Machine-learning estimates, not calculations

Task: estimate the ML-estimated r2SCAN+rVV10 result for the Rb2P3(001) [Fmmm]/MgSe2(100) [Pa-3] interface.
Answer: work of separation 0.4 J/m²

Task: estimate the ML-estimated r2SCAN+rVV10 result for the Li2CeP2(10-11) [P-3m1]/Cu3PSe4(010) [Pmn21] interface.
Answer: work of separation 0.8 J/m²

Task: estimate the ML-estimated r2SCAN+rVV10 result for the NbPd3(001) [I4/mmm]/Pa(101) [I4/mmm] interface.
Answer: work of separation 4.2 J/m²

Q: What does ML-estimated r2SCAN+rVV10 give for the CaF2(111) [Fm-3m]/CaO2(001) [I4/mmm] interface?
A: The work of separation is 0.5 J/m².

Task: estimate the ML-estimated r2SCAN+rVV10 result for P6/mmm VB2(10-11) on Immm Nb3B4(101).
Answer: work of separation 3.7 J/m²

Q: What does ML-estimated r2SCAN+rVV10 give for the zinc blende-structured BN(110)/Pd(111) interface (remark: this method failed its lab check)?
A: The work of separation is 1.8 J/m².

Task: estimate the ML-estimated r2SCAN+rVV10 result for the Hf5Si3(10-11) [P63/mcm]/Y2C(0001) [R-3m] interface.
Answer: work of separation 2.3 J/m²

Q: What does ML-estimated r2SCAN+rVV10 give for the CaMg2As2(10-11) [P-3m1]/HfZrO4(101) [P-1] [baddeleyite (-101)] interface?
A: The work of separation is 1.3 J/m².

Task: estimate the ML-estimated r2SCAN+rVV10 result for Fm-3m Au(111) on P63mc ZnO(11-20) (remark: this method failed a lab check: work of separation).
Answer: work of separation 1.1 J/m²

Q: What does ML-estimated r2SCAN+rVV10 give for the TmTl(100) [Pm-3m]/SrNb4O6(001) [P4/mmm] interface?
A: The work of separation is 2.3 J/m².

Q: What does ML-estimated r2SCAN+rVV10 give for P63/mmc Ti(0001) on P63mc PbI2(0001) [4H polytype] (remark: this method failed a lab check: work of separation)?
A: The work of separation is 1.5 J/m².

Task: estimate the ML-estimated r2SCAN+rVV10 result for the K2O(111) [Fm-3m]/GaP(110) [F-43m] interface.
Answer: work of separation 0.4 J/m²